Compound; Symmetry; Functional; ΔEf [eV atom⁻¹]
Cu12Y; I4/mmm; ML-r²SCAN; -0.07
Pt2YSrN2; P-4m2; ML-r²SCAN; -1.00
AgH3F4; R-3c; ML-r²SCAN; -1.50
Y2SnGe2Au; P-4; ML-r²SCAN; -0.71
W24Ru5Ta15Hf4; Immm; ML-r²SCAN; -0.17
Co2Yb; P6_3/mmc; ML-r²SCAN; -0.04
Co4FeMn2NdSi8; R3m; ML-r²SCAN; -0.41
La6Mn2Ni2O13; Cmmm; ML-r²SCAN; -2.97